Surrogate-model predictions

crystal & symmetry & system & method & remark & transition level above valence band (0/-1) [eV] \\
\hline
4H-SiC & P63mc, no. 186 & C_i-Zn_C & ML-predicted HSE06 hybrid DFT & shallow levels aren't counted & 2.48 \\